Zr2Ru5AuB2 (P4/mbm) by ML-r²SCAN => width of the hyperbolic frequency range 0.000 eV
Ge₇La₂Rh₁₂ (#71) by ML-r²SCAN => width of the hyperbolic frequency range 0.000 eV
GaIn₁₀Pt₈Zr (#14) by ML-r²SCAN => width of the hyperbolic frequency range 0.000 eV
Ca₂PdZn₁₆ (#63) by ML-r²SCAN => width of the hyperbolic frequency range 0.000 eV